Properties predicted by machine learning (not simulated directly).

Formula & Symmetry & Method & Result \\
\hline
LiTl3(SeO4)2 & P4122 & ML-r²SCAN & hole effective mass in the ab plane 3.4 m0 \\
In0.4375Al0.5625As/Al0.1875Ga0.8125As on In0.25Al0.75P(001) & - & ML-HSE06+SOC & predicted bandgap of Al₀.₁₈₇₅Ga₀.₈₁₂₅As 1.62 eV \\
Li₂PbCdO₄ & I4̄m2, tetragonal & ML-r²SCAN & cohesive energy (E_coh) 3.72 eV per atom \\
Ca₄ZnCdCoCuO₂ & I4/mmm, tetragonal & ML-r²SCAN & reflectance at 633 nm 48.9 % \\
FrCs3Eu4H9I3 & P21 & ML-r²SCAN+rVV10 shifted to the HSE06 gap & long-wavelength birefringence 0.0192 \\
ZnNi6Sn & P4/mmm & ML-r²SCAN & predicted energy gap including spin-orbit interaction 0.00 eV \\
Ta₄ZnGa & P4/mcc, tetragonal & ML-r²SCAN & ρλ product along the least favorable axis 23.4 ×10⁻¹⁶ Ω m² \\
Zn₃MnS₄ & P3m1, trigonal & ML-r²SCAN & cohesive energy (E_coh) 3.47 eV per atom \\